Machine-learning estimates for real and hypothetical materials.

With ML-r2SCAN, we obtain for Mg₂AlSbO₆ (space group R3̄) (for T = 300 K) a median v_g (heat carriers) of 4.65 km/s.
With ML-r2SCAN, we obtain for Na₂UTeO₇ (space group Ama2) (for T = 300 K) a median v_g (heat carriers) of 2.46 km/s.
Calculations on BaCaPt₂O₆ (space group Cmmm) (for T = 300 K) with ML-r2SCAN yield a median v_g (heat carriers) of 2.82 km/s.
Calculations on AlMoO₃ (space group R3m) (for T = 300 K) with ML-r²SCAN+U yield a median v_g (heat carriers) of 4.13 km/s.
With ML-r2SCAN, we obtain for Sr₂GdPO₆ (space group P2₁/c) (for T = 300 K) a median v_g (heat carriers) of 2.91 km/s.
With ML-r2SCAN, we obtain for NaBeVO₄ (space group Cmcm) (for T = 300 K) a median v_g (heat carriers) of 3.44 km/s.
With ML-r²SCAN+rVV10, we obtain for Na₃NbSe₄ (space group P4̄3m) (for T = 300 K) a median v_g (heat carriers) of 1.43 km/s.
With ML-r²SCAN+rVV10, we obtain for CdZn₃S₄ (space group P4̄3m) (for T = 300 K) a median v_g (heat carriers) of 2.47 km/s.
With ML-r2SCAN, we obtain for LiO (lithium peroxide) (space group P2₁/c) (for T = 300 K) a median v_g (heat carriers) of 4.30 km/s.
With ML-r2SCAN, we obtain for Mg₉Ag₃Se₂S₁₀ (space group Pna2₁) (for T = 300 K) a median v_g (heat carriers) of 1.95 km/s.
With ML-r2SCAN, we obtain for NZP-type RbHf₂(PO₄)₃ (for T = 300 K) a median v_g (heat carriers) of 2.40 km/s.
With ML-r2SCAN, we obtain for BaSnS3 (space group Pnma) (at 300 K) a median v_g (heat carriers) of 2.24 km/s.
With ML-r²SCAN+rVV10, we obtain for LiPrS₂ (space group R3̄m) (for T = 300 K) a median v_g (heat carriers) of 2.62 km/s.
Calculations on Li3InGeSe4 (space group P63/mmc) (at 300 K) with ML-r²SCAN+rVV10 yield a median v_g (heat carriers) of 1.86 km/s.
With ML-r2SCAN, we obtain for Ba₂Ga₂Se₅ (space group Pbca) (for T = 300 K) a median v_g (heat carriers) of 1.69 km/s.
With ML-r²SCAN+rVV10, we obtain for Ba₁₂Sc₄In₃GaS₂₄ (space group P1̄) (for T = 300 K) a median v_g (heat carriers) of 2.23 km/s.
Calculations on Ca3ScAl3SiO11 (space group Cm) (at 300 K) with ML-r2SCAN yield a median v_g (heat carriers) of 3.50 km/s.
Calculations on FrBr (francium bromide) (space group Pm3̄m) (for T = 300 K) with ML-r²SCAN+rVV10 yield a median v_g (heat carriers) of 1.25 km/s.
With ML-r²SCAN+U, we obtain for NaBe₂AlO₄ (space group R3̄m) (for T = 300 K) a median v_g (heat carriers) of 5.68 km/s.
With ML-r2SCAN, we obtain for Nd3Hg2OsC6N9 (space group Cm) (at 300 K) a median v_g (heat carriers) of 2.02 km/s.
With ML-r²SCAN+U, we obtain for MnGe(LaO₃)₂ (space group R3̄) (for T = 300 K) a median v_g (heat carriers) of 2.74 km/s.
With ML-r²SCAN+rVV10, we obtain for BaIn₂Te₂Se₂ (space group Cccm) (for T = 300 K) a median v_g (heat carriers) of 1.44 km/s.
Calculations on Ba₂YAlS₅ (space group Cmc2₁) (for T = 300 K) with ML-r²SCAN+rVV10 yield a median v_g (heat carriers) of 2.13 km/s.
With ML-r²SCAN+rVV10, we obtain for Sb2S3 (space group C2/m) (at 300 K) a median v_g (heat carriers) of 1.82 km/s.